Surrogate-model predictions

Within ML-predicted r2SCAN+rVV10, P-3m1 SrZn2As2(0001) on I41/a BaMoO4(101) is found to have an interface separation energy of 0.6 J/m².
Within ML-predicted r2SCAN+rVV10, a Na(100)/MoB(001) junction is found to have an interface separation energy of 1.39 J/m².
a Ta2Ni(110)/YNi2(111) junction was studied in ML-predicted r2SCAN+rVV10, where its interface separation energy equals 4.3 J/m².
Pt3Sn(111) on Li2O(110) (antifluorite structure) was studied in ML-predicted r2SCAN+rVV10 (remark: this method failed a lab check: a work of adhesion's change between two substrates), where its work of interfacial separation per unit area equals 1.17 J/m².
Within ML-predicted r2SCAN+rVV10, In(101) on a Si3N4(10−10) (α-silicon nitride structure) substrate (remark: this method failed its lab check) is found to have a work of interfacial separation per unit area of 1.52 J/m².
a HfN(100)/cubic BN(100) junction was studied in ML-predicted r2SCAN+rVV10 (remark: this method failed a lab check: work of separation), where its interface separation energy equals 2.97 J/m².
Within ML-predicted r2SCAN+rVV10, P63/mcm Hf5Si3(0001) on Pnnm Bi2O2S(021) (remark: this method failed a lab check: work of separation) is found to have an interface separation energy of 2.63 J/m².
a WSi2(001)/Sr(10-10) junction was studied in ML-predicted r2SCAN+rVV10, where its interface separation energy equals 2.4 J/m².
a Sc5Si3(10-10)/Ba3As2O8(01-12) junction was studied in ML-predicted r2SCAN+rVV10 (remark: this method failed a lab check: work of separation), where its interface separation energy equals 1.35 J/m².
a MnIr(110)/Nb(100) junction was studied in ML-predicted r2SCAN+rVV10, where its interface separation energy equals 4.35 J/m².
Within ML-predicted r2SCAN+rVV10, a MnPd(001)/NaCl(100) junction (remark: this method failed a lab check: work of separation) is found to have an interface separation energy of 0.59 J/m².
a BaMg2Sb2(0001)/BeTe(111)B junction was studied in ML-predicted r2SCAN+rVV10, where its interface separation energy equals 0.91 J/m².
a Zr5Te6(10-10)/Ca(111) junction was studied in ML-predicted r2SCAN+rVV10, where its interface separation energy equals 1.52 J/m².
Within ML-predicted r2SCAN+rVV10, a RuAl(110)/MgIn2S4(100) junction (remark: this method failed a lab check: work of separation) is found to have an interface separation energy of 1.73 J/m².
Within ML-predicted r2SCAN+rVV10, a MgAg(100)/TiSi(210) junction is found to have an interface separation energy of 1.84 J/m².
CuAu(101) on PtSi(011) (MnP structure) was studied in ML-predicted r2SCAN+rVV10 (remark: this method has passed no lab check, and failed one on pairs that react), where its work of interfacial separation per unit area equals 2.35 J/m².
Within ML-predicted r2SCAN+rVV10, a NiGe(101)/TiO(201) junction is found to have an interface separation energy of 2.43 J/m².
Within ML-predicted r2SCAN+rVV10, an AgAlSe2(101)/CaSe(100) junction is found to have an interface separation energy of 0.46 J/m².
a MgB7(001)/PtS(110) junction was studied in ML-predicted r2SCAN+rVV10, where its interface separation energy equals 2.6 J/m².
R-3m NaLuS2(0001) on Pnma MoO3(100) was studied in ML-predicted r2SCAN+rVV10, where its interface separation energy equals 0.64 J/m².
Within ML-predicted r2SCAN+rVV10, a Fe4N(110)/AlN(11-20) junction (remark: this method failed a lab check: work of separation) is found to have an interface separation energy of 2.61 J/m².
a V3Si(110)/ZrW2(110) junction was studied in ML-predicted r2SCAN+rVV10, where its interface separation energy equals 5.77 J/m².
Fm-3m La(111) on P4/nmm LaCuOSe(100) was studied in ML-predicted r2SCAN+rVV10 (remark: this method failed a lab check: work of separation), where its interface separation energy equals 1.85 J/m².
Within ML-predicted r2SCAN+rVV10, I-42d CdSiAs2(110) on R-3m RbNdSe2(10-11) is found to have an interface separation energy of 0.35 J/m².